ML-r2SCAN+rVV10 predicts that a-Si0.58La0.32Sr0.1Ox (remark: a learned potential made the glass) has a mass density (ρ) of 4.09 g/cc.